# Learned estimates of DFT results (not calculations)

We ran ML-r²SCAN on intermetallic PtW$_5$Al$_2$ (space group Pbam) and found that its product of resistivity and mean free path is 20 ×10⁻¹⁶ Ω m². We ran ML-r²SCAN on intermetallic CaPdAlGa (space group R3m) and found that its product of resistivity and mean free path is 13 ×10⁻¹⁶ Ω m². When MgAuGe (magnesium gold germanide) (space group P-62m) is calculated with ML-r²SCAN, the product of resistivity and mean free path is 16 ×10⁻¹⁶ Ω m². When intermetallic NbPd$_6$Cu$_5$ (space group Cmmm) is calculated with ML-r²SCAN, the product of resistivity and mean free path is 17 ×10⁻¹⁶ Ω m².